Surrogate-model predictions

## film of P21/m Nb2Se3(10-1) on P6/mmm YGa2(0001)
estimated r²SCAN+rVV10 results
ideal work of separation (W_sep): 2.04 J m⁻²

## Fm-3m Ni(111) on F-43m InP(100)
estimated r²SCAN+rVV10 results
remark: this method failed a lab check: work of separation
ideal work of separation (W_sep): 2.59 J m⁻²

## film of Im-3m W(100) on Imm2 SrSi6N8(100)
estimated r²SCAN+rVV10 results
remark: this method failed a lab check: work of separation
ideal work of separation (W_sep): 3.62 J m⁻²

## film of Pm-3m LaCd(111) on Cmce KO(111)
estimated r²SCAN+rVV10 results
remark: this method failed a lab check: work of separation
ideal work of separation (W_sep): 0.92 J m⁻²

## film of Im-3m Nb(110) on Fm-3m Co(110)
estimated r²SCAN+rVV10 results
ideal work of separation (W_sep): 4.53 J m⁻²

## film of P-3m1 TiTe2(0001) on I-42d AgGaTe2(101)
estimated r²SCAN+rVV10 results
remark: this method failed a lab check: work of separation
ideal work of separation (W_sep): 0.23 J m⁻²

## film of P41212 Ti5Si4(101) on P-62m Pt2Ge(10-11)
estimated r²SCAN+rVV10 results
ideal work of separation (W_sep): 4.11 J m⁻²

## film of P63/mmc BaNiO3(11-20) on R-3m KNdTe2(10-14)
estimated r²SCAN+rVV10 results
ideal work of separation (W_sep): 1.35 J m⁻²

## R-3m KErS2(0001) on F-43m GaP(111)B
estimated r²SCAN+rVV10 results
ideal work of separation (W_sep): 0.74 J m⁻²

## Cmcm Nb2B3(010) on R-3 Mo3Te4(10-11)
estimated r²SCAN+rVV10 results
ideal work of separation (W_sep): 2.3 J m⁻²

## film of P-62m Pd2Si(11-21) on P42/mnm MoO2(100)
estimated r²SCAN+rVV10 results
ideal work of separation (W_sep): 1.45 J m⁻²

## Pm-3m TmMg(110) on Ibam V6Si5(011)
estimated r²SCAN+rVV10 results
ideal work of separation (W_sep): 2.83 J m⁻²

## film of I4/mmm Ba3In2O6(001) on P-3m1 CaMg2N2(0001)
estimated r²SCAN+rVV10 results
ideal work of separation (W_sep): 1.01 J m⁻²

## film of P-421m BaSe3(001) on I41/a SrWO4(001)
estimated r²SCAN+rVV10 results
ideal work of separation (W_sep): 0.48 J m⁻²

## Hf(0001) on Ta2O5(111) (B-type pentoxide structure)
estimated r²SCAN+rVV10 results
remark: this method failed a lab check: a work of adhesion's change between two substrates
separation work: 2.77 J m⁻²

## film of I41/a SrMoO4(001) on F-43m GaP(100)
estimated r²SCAN+rVV10 results
ideal work of separation (W_sep): 0.83 J m⁻²